Surrogate-model predictions

polar orthorhombic HfO2, complex of a C_i interstitial and interstitial H / ML-estimated HSE06 / pair binding energy at total charge +3 0.27 eV
4H-SiC, P on Si's site next to a vacancy of C / surrogate HSE06 / binding energy of the neutral pair 2.41 eV